Estimates, from a fitted model

Students should remember that Ag₄I₂O has an ML-estimated melting temperature of 751 K.
At ambient conditions the ML-estimated melting point of R-3m Y₂Ga₁₇ is 900 K.